Machine-learning estimates, not calculations

Calculations on a complex of vanadium at an interstitial site and Cr at an interstitial site in o-HfO2 (Pca2_1) with ML-hybrid DFT (HSE06) (remark: shallow levels aren't counted) yield a charge-state transition level (+3/+2) referenced to the VBM of 3 eV. With estimated hybrid DFT (HSE06), we obtain for the K_i-Zn_Ga associate in alpha-GaN a complex binding energy (energy released on pairing) for neutral pair from neutral constituents of 3.58 eV. Calculations on the Cl_O-C_O associate in cubic Sc2O3 with estimated hybrid DFT (HSE06) (remark: shallow levels aren't counted) yield a charge-state transition level (+7/+5) referenced to the VBM of 1.98 eV. With ML-estimated hybrid DFT (HSE06), we obtain for interstitial In (In_i) diffusion in garnet Y3Al5O12 (charge state +1) a migration barrier of 0.71 eV. With surrogate hybrid DFT (HSE06), we obtain for the P_C-In_C associate in C (Fd-3m) a complex binding energy (energy released on pairing) for neutral pair from neutral constituents of 2.9 eV. With estimated hybrid DFT (HSE06), we obtain for the Ni_i-C_Al associate in w-AlN a complex binding energy (energy released on pairing) for C_Al^{•} + Ni_i^{×} ⇌ (C_Al-Ni_i)^{•} of 1.59 eV. With ML-estimated hybrid DFT (HSE06), we obtain for As on Sn's site next to Mg on Sn's site in rutile SnO2 (P42/mnm) (remark: shallow levels aren't counted) a charge-state transition level (+1/0) under the CBM of 2.19 eV. With ML-estimated hybrid DFT (HSE06), we obtain for vacancy-mediated O diffusion on the Te sublattice in zinc-blende CdTe (charge state +1) a migration barrier of 1.62 eV. Calculations on P on O's site next to interstitial Na in HfZrO4 (Pc) (an ordered alloy) with surrogate hybrid DFT (HSE06) yield a complex binding energy (energy released on pairing) for P_O^{•••••••} + Na_i^{•} ⇌ (P_O-Na_i)^{••••••••} of -0.66 eV. Calculations on K migration by the interstitial mechanism in BN (F-43m) (zinc-blende, charge +1) with ML-estimated DFT (r2SCAN) yield a migration barrier of 1.73 eV. With ML-estimated hybrid DFT (HSE06), we obtain for Mg on Zr's site next to interstitial Na in ZrSiO4 (I41/amd) a complex binding energy (energy released on pairing) for p-type limit, E_F = E_v of 0.17 eV. With ML-estimated hybrid DFT (HSE06), we obtain for the Mg_Si-C_Si associate in Si-I (remark: shallow levels aren't counted) a charge-state transition level (0/-1) referenced to the VBM of 0.44 eV. Calculations on the Sc_In-As_In associate in zinc-blende InP (F-43m) with ML-hybrid DFT (HSE06) yield a complex binding energy (energy released on pairing) for E_F = E_v + E_g/2 of 0.07 eV. With ML-estimated hybrid DFT (HSE06), we obtain for the Na_i-Ca_Y associate in bixbyite Y2O3 (remark: shallow levels aren't counted) a charge-state transition level (+1/0) referenced to the VBM of 0.37 eV. With surrogate DFT (r2SCAN), we obtain for vacancy-mediated vanadium diffusion on the C sublattice in rock-salt TiC a migration barrier of 4.36 eV. With surrogate hybrid DFT (HSE06), we obtain for the Si_La-Se_O associate in hexagonal La2O3 (remark: shallow levels aren't counted) a charge-state transition level (+1/-1) under the CBM of 0.64 eV. Calculations on interstitial Ti (Ti_i) diffusion in diamond-cubic Ge (charge state 0) with ML-DFT (r2SCAN) yield a migration barrier of 1.1 eV. Calculations on interstitial Be next to interstitial Mn in anatase TiO2 (I41/amd) with ML-estimated hybrid DFT (HSE06) yield a complex binding energy (energy released on pairing) for Be_i^{••} + Mn_i^{•} ⇌ (Be_i-Mn_i)^{•••} of 0.03 eV. With surrogate hybrid DFT (HSE06), we obtain for the Sn_Ga-F_As associate in zinc-blende GaAs (F-43m) a complex binding energy (energy released on pairing) for F_As′′ + Sn_Ga^{•} ⇌ (F_As-Sn_Ga)′ of 1.49 eV. With surrogate hybrid DFT (HSE06), we obtain for interstitial Fe next to interstitial Li in wurtzite ZnO (P63mc) (remark: shallow levels aren't counted) a charge-state transition level (+3/+2) referenced to the VBM of 0.88 eV. Calculations on Ru migration by the interstitial mechanism in ZnSe (F-43m) (zinc-blende, charge +4) with ML-predicted hybrid DFT (HSE06) yield a migration barrier of 1.44 eV. Calculations on the Ru_Si-B_Si associate in 4H-SiC with surrogate hybrid DFT (HSE06) yield a complex binding energy (energy released on pairing) for B_Si′ + Ru_Si^{••} ⇌ (B_Si-Ru_Si)^{•} of 1.06 eV. Calculations on the C_i-P_Ge associate in zinc-blende SiGe (ordered alloy) with surrogate hybrid DFT (HSE06) yield a complex binding energy (energy released on pairing) for E_F = E_v + E_g/2 of 0.62 eV. Calculations on the Te_O-Si_Al associate in corundum (Al2O3) with surrogate hybrid DFT (HSE06) yield a complex binding energy (energy released on pairing) for Si_Al^{•} + Te_O^{•} ⇌ (Si_Al-Te_O)^{••} of -0.06 eV.